Surrogate-model predictions for real and hypothetical materials (not calculations)

We ran ML-r2SCAN+rVV10 with HSE06 band edges on the CuZn(110)–Sn-terminated CaSnO3(010) interface and found that its barrier height Φ_Bn is 1.32 eV. We ran ML-r2SCAN with HSE06's shift on amorphous Ge12Te74Se14 (remark: a learned potential made the glass; this method failed a lab check) and found that its predicted optical band gap (Tauc) is 0.65 eV. We ran ML-r2SCAN on an Ir3Si/a-ZrO2 stack (remark: a learned potential made the glass) and found that its unrelaxed work of adhesion is 1.92 J m⁻². We ran ML-r2SCAN on CaAg2SnSe4 in I222 (at 300 K) and found that its lattice thermal conductivity κ_pure of isotopically pure material is 0.42 W/mK. We ran ML-r2SCAN+rVV10 on C10H13ClN4O in Cc and found that its heat of formation is -0.14 eV per atom. When a-Al-Ge-Ti-Sc-O-N (cation ratio Al:Ge:Ti:Sc = 58:34:5:3, N/(N+O) = 0.3) is calculated with ML-r2SCAN (remark: a learned potential made the glass), the predicted bandgap energy with band tails included is 2.73 eV. We ran ML-HSE06+SOC on Al0.125Ga0.875Sb/In0.5625Al0.4375As on AlAs0.25Sb0.75(001) (remark: this method failed a lab check) and found that its CBO (In0.5625Al0.4375As − Al0.125Ga0.875Sb) is -0.50 eV. When C6Co2Ga3S19V20 in I4/mcm is calculated with ML-r2SCAN, the modulus of elasticity in shear is 76 GPa.